Machine-learning estimates, not calculations

compound & method & remark & W_sep [J/m2] \\
\hline
ZrSiS(001)/ScSe(100) stack & ML-predicted r²SCAN+rVV10 & - & 0.8 \\
Fm-3m HfN(100) on Fm-3m CaSe(100) & ML-predicted r²SCAN+rVV10 & this method failed a lab check: work of separation & 0.69 \\
Pm-3n Nb3Au(100) on Cmcm InPO4(011) & ML-predicted r²SCAN+rVV10 & this method failed a lab check: work of separation & 2.55 \\
CuGaTe₂(110)/KPrS₂(101̄4) stack & ML-predicted r²SCAN+rVV10 & - & 0.41 \\
TiGe₂(111)/MoB₂(101̄4) stack & ML-predicted r²SCAN+rVV10 & - & 2.46 \\
Sb(0001)/AgCl(110) stack & ML-predicted r²SCAN+rVV10 & this method failed a lab check: work of separation & 0.58 \\
MoB(001)/KCl(110) stack & ML-predicted r²SCAN+rVV10 & this method failed a lab check: work of separation & 0.53 \\
Nb₅N₆(0001)/ScAuSn(110) stack & ML-predicted r²SCAN+rVV10 & this method failed a lab check: work of separation & 2.1 \\
Pm-3n W(100) on P63/mmc Ti2AlN(0001) & ML-predicted r²SCAN+rVV10 & - & 5.65 \\
P63/mmc ScTe(10-11) on Fm-3m Rh(100) & ML-predicted r²SCAN+rVV10 & - & 3.9 \\
LiF(100)/ThCl₄(101) stack & ML-predicted r²SCAN+rVV10 & - & 0.26 \\
P6/mmm ThNi2(10-10) on C2/c Ta2O5(110) & ML-predicted r²SCAN+rVV10 & this method failed a lab check: work of separation & 2.11 \\
Ti₅Se₄(110)/HfGeO₄(001) stack & ML-predicted r²SCAN+rVV10 & this method failed a lab check: work of separation & 1.01 \\
Pt(110)/NbSi₂(101̄0) stack & ML-predicted r²SCAN+rVV10 & - & 6.18 \\
HfSiO₄(101) (zircon type) covered by Ce(001) & ML-predicted r²SCAN+rVV10 & this method failed a lab check: a work of adhesion's change between two substrates & 1.92 \\
R3m NiS(02-21) on Pm-3m CoAl(111) & ML-predicted r²SCAN+rVV10 & - & 3.28 \\
RuAl(111)/TiO₂(101) [I4₁/amd] stack & ML-predicted r²SCAN+rVV10 & this method failed a lab check: work of separation & 1.62 \\
LiB₃O₅(100)/ferroelectric orthorhombic HfO₂(110) stack & ML-predicted r²SCAN+rVV10 & - & 1.65 \\
HoHg(110)/Ho(101̄0) stack & ML-predicted r²SCAN+rVV10 & - & 2.08 \\
Sb(0001) on TaN(001) (rock salt structure) & ML-predicted r²SCAN+rVV10 & this method has passed no lab check, and failed one on pairs that react & 1.23 \\
Bi₄Te₃(101̄4)/MgCO₃(101̄4) stack & ML-predicted r²SCAN+rVV10 & - & 0.3 \\
Fm-3m Fe3Si(110) on P6/mmm ThIr5(10-10) & ML-predicted r²SCAN+rVV10 & - & 4.36 \\
ZrSi₂(001)/Cu(100) stack & ML-predicted r²SCAN+rVV10 & - & 2.89 \\
Th(100)/Nb₃Sn(100) stack & ML-predicted r²SCAN+rVV10 & - & 2.94 \\
HfRu(110)/Hf₃AlN(010) stack & ML-predicted r²SCAN+rVV10 & - & 4.73 \\
Ho(101̄0)/Ti₄O₅(100) stack & ML-predicted r²SCAN+rVV10 & - & 2.9 \\
Ag₃Sn(001)/Pd₃B(110) stack & ML-predicted r²SCAN+rVV10 & - & 2.61 \\
Ru(101̄1)/LuPd(111) stack & ML-predicted r²SCAN+rVV10 & - & 3.74 \\
NaMgAs(001)/CaGa₂As₂(112̄0) stack & ML-predicted r²SCAN+rVV10 & - & 0.51 \\
P42/mnm IrO2(110) on Fm-3m TiC(100) & ML-predicted r²SCAN+rVV10 & - & 2.68 \\
Ga₂O₃(0001) (corundum structure) covered by Mg(0001) & ML-predicted r²SCAN+rVV10 & this method failed a lab check: a work of adhesion's change between two substrates & 1.86 \\
ZnSnAs₂(110)/AgAuF₄(101) stack & ML-predicted r²SCAN+rVV10 & - & 1.28 \\